Machine-learning estimates, not calculations

NiSi2(111) deposited on NaCl(100)
functional: surrogate r²SCAN+rVV10
remark: this method failed a lab check: work of separation
work of separation: 0.28 J/m²

BaO(100) deposited on AlSb(100)
functional: surrogate r²SCAN+rVV10
work of separation: 1.08 J/m²

Pm-3m YbHg(110) on Pm-3m VIr3(100)
functional: surrogate r²SCAN+rVV10
work of separation: 3.44 J/m²

A15 W(100) deposited on BaTiF6(10-10)
functional: surrogate r²SCAN+rVV10
remark: this method failed a lab check: work of separation
work of separation: 0.83 J/m²

V(110) deposited on Hf5Al3N(10-11)
functional: surrogate r²SCAN+rVV10
work of separation: 3.89 J/m²

AlP(111)A deposited on SnSb2Te4(0001)
functional: surrogate r²SCAN+rVV10
work of separation: 0.6 J/m²

HoHg(100) deposited on CaO(100)
functional: surrogate r²SCAN+rVV10
remark: this method failed a lab check: work of separation
work of separation: 1.15 J/m²

cubic C(100) deposited on ThOSe(001)
functional: surrogate r²SCAN+rVV10
work of separation: 1.18 J/m²

Y2BiO2(001) deposited on GeSe(100)
functional: surrogate r²SCAN+rVV10
remark: this method failed a lab check: work of separation
work of separation: 1.78 J/m²

WC(10-10) deposited on YB6(111)
functional: surrogate r²SCAN+rVV10
work of separation: 3.38 J/m²

CaWO4(101) deposited on AlTaO4(010)
functional: surrogate r²SCAN+rVV10
work of separation: 1.14 J/m²

P-3m1 Pr2O2S(01-11) on P4/nmm SnO(001)
functional: surrogate r²SCAN+rVV10
work of separation: 0.39 J/m²